Output of a DFT surrogate for known or invented materials

CsHoSiS4 (P212121) by ML-r2SCAN+rVV10 and r2SCAN → largest shear d 2.19 pC/N
BaMo4O16P2 (I-42m) by ML-r2SCAN+U → largest shear d 3.6 pC/N
GaCd2RaS4 (I-42m) by ML-r2SCAN+rVV10 and r2SCAN → largest shear d 19.6 pC/N
YGa3B4O12 (R32) by ML-r²SCAN → largest shear d 19.5 pC/N
Mn3FeSe4 (P-43m) by ML-r2SCAN+U and HSE06 → largest shear d 10.5 pC/N
CdMg2Se2S (Cmc2_1) by ML-r²SCAN → largest shear d 13.9 pC/N
Sr3Ac6Lu3TaZn3O22 (R3m) by ML-r²SCAN → largest shear d 5.5 pC/N
SnPdTh (F-43m) by ML-r²SCAN → largest shear d 10.9 pC/N
SnInScF6 (C2) by ML-r2SCAN+U and HSE06 → largest shear d 53 pC/N
ordered FeTe0.5S0.5 (P4mm) by ML-r2SCAN+rVV10 and HSE06 → largest shear d 6.0 pC/N
Li2Se3 (Cmc2_1) by ML-r2SCAN+rVV10 and r2SCAN → largest shear d 19.5 pC/N
Al3Ba (P-42_1m) by ML-r2SCAN+rVV10 and r2SCAN → largest shear d 6.4 pC/N